Estimates for ideal, clean interfaces

[ML-estimated r²SCAN+rVV10] film of fcc Cu(100) on monoclinic Zn₃Mo₂O₉(101) (remark: this method failed a lab check: work of separation): ideal work of separation = 0.82 J/m2
[ML-estimated r²SCAN+rVV10] film of orthorhombic ScGe(111) on L12 ScRh₃(100): ideal work of separation = 4.47 J/m2
[ML-estimated r²SCAN+rVV10] film of cubic ZrN(100) on cubic YPt₃(100): ideal work of separation = 3.42 J/m2
[ML-estimated r²SCAN+rVV10] NiAl(110) on MoSi-ended Mo3Si(001) (A15 structure) (remark: this method has passed no lab check, and failed one on pairs that react): ideal work of separation = 3.52 J/m2
[ML-estimated r²SCAN+rVV10] film of tetragonal Sr₂Nb₅O₉(001) on monoclinic Bi₂O₃(010) (remark: this method failed a lab check: work of separation): ideal work of separation = 0.79 J/m2
[ML-estimated r²SCAN+rVV10] Pca21 CoAsS(010) on I4/mcm AgAuF4(100): ideal work of separation = 0.85 J/m2
[ML-estimated r²SCAN+rVV10] film of orthorhombic YGe₃(010) on tetragonal CrO₂(100): ideal work of separation = 3.13 J/m2
[ML-estimated r²SCAN+rVV10] P-62m Pt2Ge(10-10) on I4/mmm Bi2O2Te(112) (remark: this method failed a lab check: work of separation): ideal work of separation = 1.52 J/m2
[ML-estimated r²SCAN+rVV10] Cmcm CrB(111) on P21/m ZrTe3(001): ideal work of separation = 1.04 J/m2
[ML-estimated r²SCAN+rVV10] P63/mmc NiSb(0001) on Cmcm CaAg(001): ideal work of separation = 2.38 J/m2
[ML-estimated r²SCAN+rVV10] AgMg(110)–TiC(001) interface (remark: this method has passed no lab check, and failed one on pairs that react): ideal work of separation = 1.73 J/m2
[ML-estimated r²SCAN+rVV10] Fm-3m LiI(110) on Fm-3m GeTe(110): ideal work of separation = 0.5 J/m2
[ML-estimated r²SCAN+rVV10] film of trigonal HfS₂(0001) on orthorhombic InI(010): ideal work of separation = 0.29 J/m2
[ML-estimated r²SCAN+rVV10] film of D8m W₅Si₃(110) on tetragonal W₂B(211): ideal work of separation = 5.22 J/m2
[ML-estimated r²SCAN+rVV10] film of orthorhombic Ru₂Si(010) on TiO₂(101) [I4₁/amd] (remark: this method failed a lab check: work of separation): ideal work of separation = 1.16 J/m2
[ML-estimated r²SCAN+rVV10] film of tetragonal CuAl₂(110) on orthorhombic CaB₂O₄(001) (remark: this method failed a lab check: work of separation): ideal work of separation = 0.63 J/m2
[ML-estimated r²SCAN+rVV10] film of hexagonal Pt₂Ge(10-11) on cubic V₃Ge(100): ideal work of separation = 4.15 J/m2
[ML-estimated r²SCAN+rVV10] film of body-centered cubic W(110) on cubic ZrB₁₂(110): ideal work of separation = 5.52 J/m2
[ML-estimated r²SCAN+rVV10] film of oP₁₀-CrB₄(101) on orthorhombic Cu₂SnTe₃(101): ideal work of separation = 1.57 J/m2
[ML-estimated r²SCAN+rVV10] I4/mcm V5Si3(100) on P42/mnm MnF2(110) (remark: this method failed a lab check: work of separation): ideal work of separation = 1.96 J/m2
[ML-estimated r²SCAN+rVV10] P-6m2 WC(10-10) on P4/mmm TiAlN2(001) [rock salt (100)]: ideal work of separation = 4.31 J/m2
[ML-estimated r²SCAN+rVV10] film of CrB-type NiB(010) on rhombohedral KTbS₂(0001) (remark: this method failed a lab check: work of separation): ideal work of separation = 0.34 J/m2
[ML-estimated r²SCAN+rVV10] R-3m BaSiF6(11-20) on P63mc GaN(10-10): ideal work of separation = 0.51 J/m2
[ML-estimated r²SCAN+rVV10] Li(110)–CaMoO₄(112) interface (remark: this method failed a lab check: a work of adhesion's change between two substrates): ideal work of separation = 1.31 J/m2
[ML-estimated r²SCAN+rVV10] film of tetragonal CuAu(001) on hexagonal YSi₂(11-20): ideal work of separation = 2.75 J/m2
[ML-estimated r²SCAN+rVV10] P63/mmc Re(0001) on Immm LiC(101) (remark: this method failed a lab check: work of separation): ideal work of separation = 2.21 J/m2
[ML-estimated r²SCAN+rVV10] film of orthorhombic RuB₂(001) on tetragonal WB(001): ideal work of separation = 3.56 J/m2
[ML-estimated r²SCAN+rVV10] film of trigonal GeO₂(01-11) on orthorhombic Cd₂GeAs₄(001): ideal work of separation = 1.48 J/m2
[ML-estimated r²SCAN+rVV10] film of cubic LaPt₂(111) on cubic BaMoO₃(100): ideal work of separation = 2.97 J/m2
[ML-estimated r²SCAN+rVV10] F-43m SiGe(110) on R-3m SmSI(0001): ideal work of separation = 0.24 J/m2
[ML-estimated r²SCAN+rVV10] film of hexagonal WC(10-11) on hexagonal MoP(10-11): ideal work of separation = 4.2 J/m2
[ML-estimated r²SCAN+rVV10] film of face-centered cubic Rh(111) on MgCu2-type NdPt₂(100): ideal work of separation = 3.74 J/m2